Estimates for ideal, clean interfaces

{"formula": "Ta2AlC (0001) (P6_3/mmc)/Cu3VS4 (110) (P-43m) interface", "xc": "ML-r²SCAN+rVV10", "remark": "this method failed a lab check: work of separation", "work of interfacial separation [J/m^2]": 2.43}
{"formula": "Y2BiO2 (001) (I4/mmm)/MgAu (111) (Pm-3m) interface", "xc": "ML-r²SCAN+rVV10", "work of interfacial separation [J/m^2]": 2.24}
{"formula": "NiAl(110) on WO2(111) (tugarinovite structure)", "xc": "ML-r²SCAN+rVV10", "remark": "this method has passed no lab check, and failed one on pairs that react", "work of separation (WoS) [J/m^2]": 1.96}
{"formula": "IrGe (011) (Pnma)/Te2SO7 (010) (Pmn2_1) interface", "xc": "ML-r²SCAN+rVV10", "remark": "this method failed a lab check: work of separation", "work of interfacial separation [J/m^2]": 0.32}
{"formula": "Pb (111)/SnO (001) (litharge structure) interface", "xc": "ML-r²SCAN+rVV10", "remark": "this method failed a lab check: a work of adhesion's change between two substrates", "work of separation (WoS) [J/m^2]": 0.37}
{"formula": "C2/m TaAs2(20-1) on P-3m1 TiS2(0001)", "xc": "ML-r²SCAN+rVV10", "remark": "this method failed a lab check: work of separation", "work of interfacial separation [J/m^2]": 0.51}
{"formula": "Pbcn Mo2C(101) on P-31m InSiTe3(0001)", "xc": "ML-r²SCAN+rVV10", "remark": "this method failed a lab check: work of separation", "work of interfacial separation [J/m^2]": 1.87}
{"formula": "Ni (110) (Fm-3m)/Rb2PtCl6 (111) (Fm-3m) interface", "xc": "ML-r²SCAN+rVV10", "remark": "this method failed a lab check: work of separation", "work of interfacial separation [J/m^2]": 1.25}
{"formula": "TiGe2 (010) (Fddd)/Cd (0001) (P6_3/mmc) interface", "xc": "ML-r²SCAN+rVV10", "work of interfacial separation [J/m^2]": 1.37}
{"formula": "ScVO4 (101) (I4_1/amd)/Ca3GeO (121) (Imma) interface", "xc": "ML-r²SCAN+rVV10", "work of interfacial separation [J/m^2]": 1.84}
{"formula": "Pm-3m VIr3(110) on I4/mmm NbPd3(001)", "xc": "ML-r²SCAN+rVV10", "work of interfacial separation [J/m^2]": 5.8}
{"formula": "R-3m Al4C3(0001) on Fm-3m Li2S(111)", "xc": "ML-r²SCAN+rVV10", "work of interfacial separation [J/m^2]": 0.45}
{"formula": "CuBS2 (110) (I-42d)/GeS (100) (Pnma) interface", "xc": "ML-r²SCAN+rVV10", "work of interfacial separation [J/m^2]": 0.38}
{"formula": "HfMo2 (111) (Fd-3m)/MgAu (111) (Pm-3m) interface", "xc": "ML-r²SCAN+rVV10", "work of interfacial separation [J/m^2]": 3.17}
{"formula": "AgScO2 (0001) (R-3m)/ZrO2 (101) (P4_2/nmc) interface", "xc": "ML-r²SCAN+rVV10", "work of interfacial separation [J/m^2]": 0.95}
{"formula": "GaP (111)A (F-43m)/ZnS (111)A (F-43m) interface", "xc": "ML-r²SCAN+rVV10", "work of interfacial separation [J/m^2]": 1.1}
{"formula": "Sr3GeO (100) (Pnma)/CdS (110) (F-43m) interface", "xc": "ML-r²SCAN+rVV10", "work of interfacial separation [J/m^2]": 1.62}
{"formula": "TaB2 (10-11) (P6/mmm)/SrCaSi (001) (Pnma) interface", "xc": "ML-r²SCAN+rVV10", "remark": "this method failed a lab check: work of separation", "work of interfacial separation [J/m^2]": 1.82}
{"formula": "R-3m Sb(0001) on P63/mmc BaNiO3(10-10)", "xc": "ML-r²SCAN+rVV10", "remark": "this method failed a lab check: work of separation", "work of interfacial separation [J/m^2]": 0.31}
{"formula": "Fm-3m Ag(100) on F-43m ZnTe(110)", "xc": "ML-r²SCAN+rVV10", "remark": "this method failed a lab check: work of separation", "work of interfacial separation [J/m^2]": 0.83}
{"formula": "Co (0001)/VB (101) (CrB structure) interface", "xc": "ML-r²SCAN+rVV10", "remark": "this method has passed no lab check, and failed one on pairs that react", "work of separation (WoS) [J/m^2]": 4.25}
{"formula": "P63/mmc PtSn(10-10) on Pm-3m FeNi3(110)", "xc": "ML-r²SCAN+rVV10", "work of interfacial separation [J/m^2]": 2.83}
{"formula": "LaNi2 (110) (Fd-3m)/Ca2Ga2O5 (010) (Ima2) interface", "xc": "ML-r²SCAN+rVV10", "remark": "this method failed a lab check: work of separation", "work of interfacial separation [J/m^2]": 2.11}
{"formula": "YB4 (001) (P4/mbm)/CoGa (110) (Pm-3m) interface", "xc": "ML-r²SCAN+rVV10", "work of interfacial separation [J/m^2]": 2.61}